Surrogate-model predictions for known or invented materials:

Q: What does ML-DFT (r2SCAN) give for Ge<sub>2</sub>PdPt<sub>2</sub>Rh<sub>12</sub>W in Pmm2, No. 25?
A: The modulus of rigidity is 109 GPa.

Q: What does ML-r²SCAN+rVV10 give for Zn(0001) on WO3(−101) (monoclinic tungsten trioxide structure) (remark: this method failed a lab check)?
A: The interfacial work of separation is 0.50 J/m2.

Task: estimate the ML-r²SCAN with HSE06 band edges result for nitrogen at the oxygen position (N<sub>O</sub>) in zinc aluminum oxide (ZnAl<sub>10</sub>O<sub>16</sub>) in R3m, No. 160 (remark: further charges may be stable).
Answer: charge-state transition level (0/-) referenced to the VBM 2.00 eV

Task: estimate the ML-DFT (r2SCAN) result for the (10-1) CuMn(PO<sub>4</sub>)<sub>2</sub> surface in P2<sub>1</sub>/m, No. 11.
Answer: specific surface energy 0.51 J/m2

Q: What does ML-HSE06 on a learned potential's paths give for vacancy-mediated aluminum self-diffusion in gallium aluminum antimonide (GaAlSb<sub>2</sub>) in I-42d, No. 122 (ion charge: 3, path: the easiest)?
A: The migration energy is 1.78 eV.

Task: estimate the ML-r²SCAN+rVV10 result for the (101) Ga<sub>6</sub>Cu<sub>3</sub>Ag<sub>3</sub>Te<sub>8</sub>Se<sub>4</sub> surface in Cc, No. 9.
Answer: E<sub>vac</sub> − E<sub>VBM</sub> 5.20 eV

Task: estimate the ML-r²SCAN+rVV10 with HSE06 band edges result for Pbcn W2C(101) on Pm-3m BaZrO3(100) (remark: this method failed a lab check).
Answer: n-type barrier height 1.25 eV

Task: estimate the ML-r²SCAN with HSE06 band edges result for chromium at the magnesium position (Cr<sub>Mg</sub>) in magnesium mercury sulfide (Mg<sub>3</sub>HgS<sub>4</sub>) in Pmn2<sub>1</sub>, No. 31 (remark: further charges may be stable).
Answer: charge-state transition level (+/0) referenced to the VBM 1.60 eV